{"compound": "triclinic MgLaFeVO6", "space_group": "P1", "method": "ML-r2SCAN+U", "mean electron mass [m_e]": 6.6}
{"compound": "orthorhombic La(AsF6)(CuF4)", "space_group": "Pnma", "method": "ML-DFT-r2SCAN", "mean electron mass [m_e]": 23.1}
{"compound": "orthorhombic SrSn2Se4", "space_group": "Pnma", "method": "ML-r2SCAN+rVV10", "mean electron mass [m_e]": 0.63}
{"compound": "Th3AsN3", "space_group": "R-3", "method": "ML-r2SCAN+rVV10", "mean electron mass [m_e]": 0.49}
{"compound": "trigonal NaTlReCl6", "space_group": "P-31c", "method": "ML-r2SCAN+rVV10", "mean electron mass [m_e]": 8.7}
{"compound": "monoclinic Na4MnO4", "space_group": "P21/c", "method": "ML-r2SCAN+rVV10", "mean electron mass [m_e]": 10.3}
{"compound": "monoclinic HoTiO3Cl", "space_group": "C2/m", "method": "ML-r2SCAN+rVV10", "mean electron mass [m_e]": 6.8}
{"compound": "orthorhombic KV5Cd12Hg3S23", "space_group": "Pmc21", "method": "ML-r2SCAN+rVV10", "mean electron mass [m_e]": 4.2}
{"compound": "triclinic Mg4Fe3PdF16", "space_group": "P1", "method": "ML-r2SCAN+U", "mean electron mass [m_e]": 20.2}
{"compound": "CsGaGeO4", "space_group": "Pnma", "system": "carriers: electrons", "method": "ML-HSE06 with spin-orbit coupling where it matters", "mean electron mass [m_e]": 0.41}
{"compound": "CaAc2Cd2Ga4S12", "space_group": "P1", "method": "ML-DFT-r2SCAN", "mean electron mass [m_e]": 0.37}
{"compound": "BaMgS2", "space_group": "Fdd2", "method": "ML-r2SCAN+rVV10", "mean electron mass [m_e]": 0.57}
{"compound": "cubic Ba2PtPuO6", "space_group": "Fm-3m", "method": "ML-DFT-r2SCAN", "mean electron mass [m_e]": 4.9}
{"compound": "tetragonal Hf2Pt2InSb", "space_group": "I-42d", "method": "ML-DFT-r2SCAN", "mean electron mass [m_e]": 0.81}
{"compound": "triclinic TlN3H2S", "space_group": "P-1", "method": "ML-DFT-r2SCAN", "mean electron mass [m_e]": 1.01}
{"compound": "monoclinic Fe3TeI5", "space_group": "Cm", "method": "ML-r2SCAN+U+rVV10", "mean electron mass [m_e]": 5.2}